To the reader: each result here is what a machine-learned model estimates the named functional would give, not a calculation or measurement. Some random noise has been added.

According to ML-predicted r²SCAN, the interface segregation energy for Be at a site normally held by Si sitting between the W5Si3 film and the Si(111) surface (remark: an idealized interface) equals -1.7 eV.
Density functional theory with ML-predicted HSE06 puts the binding energy of the complex for neutral pair from neutral constituents (positive = bound) for the Co(Mo)–Vac(S) center in 2H-MoS2 at 2.4 eV.
Property: binding energy (positive if they attract) (between neutral defects); system: substitutional Cl on the O site complexed with substitutional Ti on the La site in rhombohedral lanthanum aluminate; ML-predicted HSE06 value: 2.37 eV.
Entry for TaN(11-20) (ε-TaN type) covered first with 10.2 atoms/nm² of C and then with CoAl(110) (remark: not checked against measurements): ML-predicted r²SCAN relaxed work of separation (impurity left on the energetically preferred surface) = 1.15 J/m^2.
System: the copper-boron pair (Cu_Ge–Bᵢ) in Ge; functional: ML-predicted HSE06; binding energy for neutral pair from neutral constituents (> 0 is attractive): 3.0 eV.
For the pair binding energy for neutral defects (energy released on pairing) for a pair made of substitutional F on the O site and substitutional Ag on the Sc site in cubic Sc₂O₃ (Ia3̄, #206), the ML-predicted HSE06 value is 4.7 eV.
In the ML-predicted r²SCAN description of the a-Tb2O3/Si(100) interface with a substitutional In atom (remark: an idealized interface; a learned potential made the glass), the interfacial segregation energy (energy at the preferred interface site, taking the semiconductor interior as zero) is 0.07 eV.
Entry for the (Nb_Ge–C_i) defect complex in diamond-cubic Ge (Fd-3m, cubic): ML-predicted HSE06 E_bind (energy released on pairing) for neutral pair from neutral constituents = about 3.0 eV.
